amorphous Ga33Bi33Te26Se8 by ML-DFT (r2SCAN) (remark: a learned potential made the glass) → ε(0) 25.5
amorphous silicon-selenium-sulfur (33 at.% Si, 26 at.% Se and 41 at.% S) by ML-DFT (r2SCAN) (remark: a learned potential made the glass) → ε(0) 5.07
amorphous Zr87Y13 oxynitride with 23% N by ML-DFT (r2SCAN) (remark: a learned potential made the glass) → ε(0) 25.9
amorphous chromium-silicon-nitrogen (17 at.% Cr, 73 at.% Si and 10 at.% N, mass density 2.588 g cm⁻³) by ML-DFT (r2SCAN) (remark: a learned potential made the glass) → ε(0) 18.9
amorphous B21.9Si20.3O26.6N31.2 by ML-DFT (r2SCAN) (remark: a learned potential made the glass) → ε(0) 5.18
amorphous Zr36.1La1.9O36N26 by ML-DFT (r2SCAN) (remark: a learned potential made the glass) → ε(0) 28.9
amorphous Zn10.1In9.7Sn9W7.2O64.1 by ML-DFT (r2SCAN) (remark: a learned potential made the glass) → ε(0) 15.3
amorphous Ti26.6Al9.8O54.6N8.9 by ML-DFT (r2SCAN) (remark: a learned potential made the glass) → ε(0) 24.8
amorphous Si20.4Ti5.1Zr4.4B4.1O66 by ML-DFT (r2SCAN) (remark: a learned potential made the glass) → ε(0) 6.17
amorphous Bi68Ir32 oxide by ML-DFT (r2SCAN) (remark: a learned potential made the glass) → ε(0) 24.0
amorphous arsenic-selenium-sulfur (37 at.% As, 30 at.% Se and 33 at.% S) by ML-DFT (r2SCAN) (remark: a learned potential made the glass) → ε(0) 9.5
amorphous Sn18.1Zn18.1Si3.1O60.6 by ML-DFT (r2SCAN) (remark: a learned potential made the glass) → ε(0) 13.6
amorphous Ge20.8Si9.7Zn4.2O65.3 by ML-DFT (r2SCAN) (remark: a learned potential made the glass) → ε(0) 5.79
amorphous Si24.1Al10.6B6.1O30.8N28.4 by ML-DFT (r2SCAN) (remark: a learned potential made the glass) → ε(0) 6.83
amorphous (Sn0.4Zr0.3Ge0.3)O2 by ML-DFT (r2SCAN) (remark: a learned potential made the glass) → ε(0) 14.2
amorphous germanium-phosphorus-sulfur (18 at.% Ge, 56 at.% P and 26 at.% S) by ML-DFT (r2SCAN) (remark: a learned potential made the glass) → ε(0) 10.8
amorphous Zr20.2Hf11.4La2O66.3 by ML-DFT (r2SCAN) (remark: a learned potential made the glass) → ε(0) 22.5
amorphous Te23.7B8.2P2.4O65.7 by ML-DFT (r2SCAN) (remark: a learned potential made the glass) → ε(0) 17.4
amorphous hafnium-germanium-antimony-selenium (38 at.% Hf, 22 at.% Ge, 14 at.% Sb and 26 at.% Se) by ML-DFT (r2SCAN) (remark: a learned potential made the glass) → ε(0) 20.6
amorphous Ni45Ti36La19 oxide by ML-DFT (r2SCAN) (remark: a learned potential made the glass) → ε(0) 20.8
amorphous gallium-tellurium-selenium-sulfur (22 at.% Ga, 10 at.% Te, 49 at.% Se and 19 at.% S) by ML-DFT (r2SCAN) (remark: a learned potential made the glass) → ε(0) 13.5
amorphous Hf14.6Ta9.5Zr7.6O68.3 by ML-DFT (r2SCAN) (remark: a learned potential made the glass) → ε(0) 20.1
amorphous barium-carbon-nitrogen-hydrogen (30 at.% Ba, 23 at.% C, 20 at.% N and 27 at.% H, mass density 2.168 g cm⁻³) by ML-DFT (r2SCAN) (remark: a learned potential made the glass) → ε(0) 13.7
amorphous Sn16Zn11.1Al6.9Ge4.2O61.8 by ML-DFT (r2SCAN) (remark: a learned potential made the glass) → ε(0) 12.8